Machine-learning estimates, not calculations

[estimated HSE06] wurtzite BeO in P63mc, calcium in place of one beryllium atom next to gallium replacing a beryllium atom: binding energy at E_F = mid-gap = 0.02 eV
[ML-HSE06] C in Fd-3m, O_C substitutional defect paired with the Cl interstitial at nearest-neighbour distance: complex binding energy with E_F at the conduction band's bottom = 4.41 eV
[surrogate HSE06] monoclinic ZrO2 in P21/c, Cl on O's site next to interstitial Be: reaction energy gain for Cl_O(+1) + Be_i(0) → Cl_O–Be_i(+1) = 0.24 eV
[ML-estimated HSE06] zinc-blende InP, nearest-neighbour pair of Nb occupying one In site and the V_P defect: complex binding energy, Nb_In(+2) + v_P(+1) → Nb_In–v_P(+3) = -0.33 eV
[ML-estimated HSE06] monoclinic HfO2, B_Hf-H_i complex: binding energy associated with B_Hf(0) + H_i(+1) → B_Hf–H_i(+1) = 1.03 eV
[surrogate HSE06] bulk hexagonal BN, N vacancy next to a Co atom at an interstitial site: binding energy for v_N(-1) + Co_i(-1) → v_N–Co_i(-2) = 2.76 eV
[surrogate hybrid DFT (HSE06)] 4H-SiC in P63mc, vanadium (V, which isn't a vacancy) on Si's site next to interstitial K: complex binding energy for neutral defects (energy released on pairing) = 2.13 eV
[ML-HSE06] zinc-blende GaAs in F-43m, Sn on the Ga sublattice as a nearest neighbour of Ag substituting for Ga: binding energy (attraction positive) for Ag_Ga(-2) + Sn_Ga(+1) → Ag_Ga–Sn_Ga(-1) = 0.55 eV
[estimated HSE06] α-Al2O3, C_O-Fe_Al pair: binding energy of the neutral pair = 1.19 eV
[estimated HSE06] wurtzite ZnO in P63mc, vacancy of Zn next to interstitial Co: defect-pair binding energy for v_Zn(-2) + Co_i(+2) → v_Zn–Co_i(0) = 3.81 eV
[estimated HSE06] beta-Ga2O3 in C2/m, Ca_Ga substitutional defect next to the N interstitial: binding energy evaluated at the conduction band's bottom = -0.1 eV
[estimated HSE06] hexagonal GaN, nearest-neighbour configuration of interstitial Be and the Zr_Ga substitutional defect: reaction energy gain for Zr_Ga(+1) + Be_i(+2) → Zr_Ga–Be_i(+3) = -0.85 eV
[ML-estimated HSE06] diamond-cubic Ge in Fd-3m, Zn_Ge substitution beside gallium on the germanium site: binding energy with the Fermi level at the valence band's top = -0.11 eV
[ML-estimated HSE06] bixbyite In2O3, P_In-F_i complex: binding energy (positive if they attract) (P_In(+2) + F_i(-1) → P_In–F_i(+1)) = 1.11 eV
[ML-estimated HSE06] α-quartz SiO2, Mg on Si's site next to Si on O's site: binding energy of the -3 complex = -1 eV
[estimated HSE06] wurtzite AlN in P63mc, As on N's site next to a vacancy of Al: binding energy with pair and constituents neutral = 4.35 eV
[estimated HSE06] molybdenite (MoS2) in P63/mmc, Ga atom occupying a Mo site paired with Se substituting for S: binding energy of the pair in charge state -1 = 0.05 eV
[surrogate HSE06] diamond cubic Si in Fd-3m, nearest-neighbour configuration of Au occupying one Si site and O substituting for Si: Fermi-level-dependent binding energy at the conduction band's bottom = 1.94 eV